Rough figures, taken from calculations and perturbed at random

* wurtzite AlN, Ru_i in the +1 charge state, unpaired electrons: 1: approximate r2SCAN (remark: r2SCAN's barrier changed by +0.38 eV from the smaller supercell to the larger, so it may not be converged in the cell's size; The lowest form's or the saddle's largest moves, in the smaller cell and then in HSE06, add up to over 0.8 Å, so HSE06's value is less sure) migration enthalpy (within the (0 0 1) plane) 1.64 eV